Approximate values from a learned model for materials that may not exist (not calculations)

compound, symmetry, case, method, remark, result
"AlxGa1−xAs (x = 0.375)/GaAs1−xPx (x = 0.5625), coherently strained to (110)-oriented GaAs", -, -, ML-HSE06 + spin-orbit coupling, this method failed a lab check, VBO (Al0.375Ga0.625As relative to GaAs0.4375P0.5625) -0.03 eV
Sc0.5Zn0.5O1.71N0.19/4H-SiC gate stack, -, -, ML-r²SCAN with hybrid band edges, a learned potential made the glass; this method failed a lab check, CBO (Sc0.5Zn0.5O1.71N0.19 relative to 4H-SiC) 0.01 eV
Al2SOF2, P212121, -, ML-r²SCAN+U, -, G-modulus 72 GPa
Ba3LaAlTiO8, Pc, "neutral O-site vacancy (V_O), O-rich regime", ML-HSE06, -, defect formation energy 6.00 eV
Sc9In3N2 (10-10), P-3m1, -, ML-r²SCAN, -, work function 3.69 eV
Mg3Ir2Au4, P63/mmc, -, ML-r²SCAN, -, bulk elastic modulus 138 GPa
Ir9V9Zn17Ga37, Immm, -, ML-r²SCAN, -, predicted bandgap energy 0.00 eV
Cu3Nb7O19, R-3c, -, ML-r²SCAN+U, -, electron effective mass 1.47 m0
Sr3SnSe3S, R3m, -, ML-r²SCAN, -, high-frequency dielectric constant ε∞ (r2SCAN) 7.17
Ag6Zn6Ga, P6/mmm, "Ga and Ag on each other's sites, charge: 0", ML-r²SCAN, -, antisite pair formation energy (nearby sites) 0.10 eV
amorphous Fe49Co23B28, -, -, ML-r²SCAN, a learned potential made the glass, material density 7.49 g cm⁻³
NaBiTi2O6, Pnna, (111) surface, ML-r²SCAN, -, ionization energy 6.00 eV
AgScSe2, P212121, "neutral Ag vacancy, Ag-rich", ML-r²SCAN+rVV10, -, defect formation energy 0.38 eV
Ba0.9Al0.1O1.05/GaAs gate stack, -, -, ML-r²SCAN with hybrid band edges, a learned potential made the glass; this method failed a lab check, CBO (Ba0.9Al0.1O1.05 relative to GaAs) 1.19 eV
diamond(001) with a TiSi overlayer, -, -, ML-r²SCAN, -, interface energy 3.35 J/m²
BeThN2, P21/c, (100) surface, an ML model of the study of adsorption in HSE06 (starting from r²SCAN's structures), -, Ead of H using HSE06 0.01 eV